According to ML-r2SCAN+rVV10 with HSE06 band edges, perovskite potassium magnesium hydride (110) with a rhombohedral barium titanate (112̄0) overlayer has a valence band discontinuity ΔEv (positive if higher in BaTiO₃) of -1.36 eV.
According to ML-DFT-r2SCAN, amorphous SiO₂/HfO₂ with a mixed-oxide dipole layer (75% Ce, 25% Nb) (remark: a learned potential made the glass; this method failed a lab check; the HfO2 is largely crystalline) has a shift in threshold voltage of -0.467 V.
According to ML-DFT-r2SCAN, glassy N-Al-Ni (36 at.% Al and 12 at.% Ni, balance N) (remark: a learned potential made the glass) has a per-atom formation energy of -1.05 eV per atom.
At the ML-r2SCAN+rVV10 with HSE06 band edges level, the hafnium diselenide monolayer/thallium (101̄0) interface (remark: this method failed a lab check) shows an n-type Schottky barrier height of 0.18 eV.
At the ML-r2SCAN+U level, MgFe₈AgF₂₈ [P1] (remark: without LO-TO splitting) shows a highest Γ-point phonon frequency of 640 1/cm.
At the ML-DFT-HSE06 level, K₂RbIBr₂O₉ [P2₁/m] shows an estimated electronic band gap of 4.64 eV.
According to ML-DFT-r2SCAN, Fe₂MnGe(1 3 0) surface [Cmcm] has a specific surface energy of 1.59 J m⁻².
At the ML-HSE06 with spin–orbit coupling level, GaSb/In0.5Ga0.5P0.5Sb0.5 on In0.25Al0.75Sb(001) (remark: this method failed a lab check) shows a conduction band discontinuity ΔEc (positive if higher in In₀.₅Ga₀.₅P₀.₅Sb₀.₅) of -0.20 eV.
At the ML-DFT-r2SCAN level, the (103) surface of ZnAg2 [I4/mmm] shows a specific surface energy of 0.97 J m⁻².
According to ML-r2SCAN+rVV10, the cadmium (0001)/hafnium monosilicide (210) (FeB structure) interface (remark: this method failed a lab check) has an interfacial work of separation of 1.48 J m⁻².
At the ML-r2SCAN+rVV10 with HSE06 band edges level, palmierite-type Ba₃P₂O₈ (0001) with a cubic indium arsenide (110) overlayer shows a valence band discontinuity ΔEv (positive if higher in InAs) of 1.02 eV.
At the ML-DFT-r2SCAN level, Mg5Zn5Cu2O12 [Pnma] (remark: without LO-TO splitting) shows a highest Γ-point phonon frequency of 631 1/cm.
According to ML-DFT-r2SCAN, a neutral vacancy on the cobalt sublattice in CoRu₇ [P6̄m2] (Co-rich chemical potentials) has a formation enthalpy of 2.22 eV.
According to ML-DFT-r2SCAN, Ge2NiSr [Pmm2] has a plasma frequency of 4.38 eV.
According to ML-DD-RSH-CAM, F on O's site in ZnO [F-43m] (remark: further charges may be stable) has a (0/+1) thermodynamic transition level above the valence band edge of 3.69 eV.
According to ML-DFT-r2SCAN, Y₂ScRu [Pnma] has a rigidity modulus of 27.5 GPa.
At the ML-r2SCAN+rVV10 level, Zn₂Ge₂Se₅ [P2₁/c] shows a bulk elastic modulus of 29.5 GPa.
According to ML-HSE06 with spin–orbit coupling, the interface of Ga₀.₅In₀.₅P with zinc selenide on GaAs(110) (remark: this method failed a lab check) has a conduction band discontinuity ΔEc (positive if higher in ZnSe) of -0.08 eV.
At the ML-DFT-r2SCAN level, GdBi2O4I [P4/mmm] shows an estimated electronic band gap of 1.71 eV.
According to ML-r2SCAN+rVV10, glassy yttrium hafnium oxide (Y₀.₉₅Hf₀.₀₅O₁.₅₂₅) (remark: a learned potential made the glass) has a Young's modulus of elasticity of 114 GPa.
According to ML-HSE06 with spin–orbit coupling, Al0.6875Ga0.3125As/GaAs on GaP(001) (remark: this method failed a lab check) has a valence band discontinuity ΔEv (positive if higher in Al₀.₆₈₇₅Ga₀.₃₁₂₅As) of -0.41 eV.
According to ML-DFT-r2SCAN, ordered Nb₄In₁.₂Ga₀.₈N [P1̄] has a bulk elastic modulus of 174 GPa.
According to ML-r2SCAN+rVV10 with HSE06 band edges, lithium replacing calcium in Ca₃AsCl₃ [Pm3̄m] (remark: further charges may be stable) has a (-1/0) thermodynamic transition level above the valence band edge of 0.54 eV.
According to ML-r2SCAN+rVV10, Li2PbGeS3 [R3m] (remark: without LO-TO splitting) has a highest Γ-point phonon frequency of 378 1/cm.